largely disordered IrTi on amorphous HfSiO4 | ML-r2SCAN (remark: a learned potential made the glass) | unrelaxed Wad 3.0 J/m2